Predictions of a model fitted to DFT for materials that may not exist

We ran ML-r²SCAN on LaMnNiGe₂ (118) in I4̄m2 and found that its DFT-r2SCAN H₂O adsorption energy is -0.78 eV.